Formula	Symmetry	Functional	Real part ε_1 of the complex permittivity for 633 nm light
Zn4Cr3Ge3W4	#107	ML-r²SCAN	12.1